Estimated by a model fitted to DFT

At the ML-r2SCAN+rVV10 level, the ScPO₄(100) (zircon structure)–Pb(111) interface (remark: this method failed a lab check: a work of adhesion's change between two substrates) shows a work of separation of 0.36 J/m². According to ML-r2SCAN+rVV10, Amm2 BaTiO3(100) on Fdd2 Ba3P4(110) has a work of separation of 1.02 J/m². According to ML-r2SCAN+rVV10, P42/mnm MoO2(100) on I4/mmm Ba2ZnN2(101) (remark: this method failed a lab check: work of separation) has a work of separation of 1.02 J/m². According to ML-r2SCAN+rVV10, Pnma GaO2H(100) on Pm-3m BaSnO3(110) has a work of separation of 1.18 J/m². At the ML-r2SCAN+rVV10 level, R-3c Al₂O₃(01-12) with a P4/mmm CoPt(101) overlayer (remark: this method failed a lab check: work of separation) shows a work of separation of 1.82 J/m². At the ML-r2SCAN+rVV10 level, Pm-3m SrHg(110) with a R-3m PtCoO₂(11-20) overlayer shows a work of separation of 2.28 J/m². According to ML-r2SCAN+rVV10, the WO₃(001) (monoclinic tungsten trioxide structure)–Pt₃Sn(111) interface (remark: this method failed a lab check: a work of adhesion's change between two substrates) has a work of separation of 0.67 J/m². According to ML-r2SCAN+rVV10, P-3m1 Co₂AlSi₂(01-11) with a Pm-3m ScPd₃(111) overlayer has a work of separation of 3.15 J/m². According to ML-r2SCAN+rVV10, Fm-3m Al(111) with a P6₃/mmc Tm(10-11) overlayer has a work of separation of 2.52 J/m². At the ML-r2SCAN+rVV10 level, F-43m ZnS(110) on Cmm2 V2MoO8(010) shows a work of separation of 0.65 J/m². At the ML-r2SCAN+rVV10 level, P-3m1 CaMg₂N₂(10-11) with a P2₁/c HfO₂(10-1) overlayer shows a work of separation of 1.7 J/m². According to ML-r2SCAN+rVV10, F-43m SiGe(110) with an Ibam SiSe₂(110) overlayer has a work of separation of 0.33 J/m². At the ML-r2SCAN+rVV10 level, F-43m SiC(100) with a Pm-3m TmIn₃(100) overlayer (remark: this method failed a lab check: work of separation) shows a work of separation of 3.73 J/m². According to ML-r2SCAN+rVV10, Pbcn FeAl3Si2(001) on Fm-3m BaO(100) (remark: this method failed a lab check: work of separation) has a work of separation of 1.36 J/m². According to ML-r2SCAN+rVV10, Fddd TiGe2(111) on Pmn21 Cu2CdSiS4(010) (remark: this method failed a lab check: work of separation) has a work of separation of 0.67 J/m². According to ML-r2SCAN+rVV10, P6₃/mmc RhTe(10-11) with a Cmcm HfTe₅(010) overlayer has a work of separation of 0.87 J/m².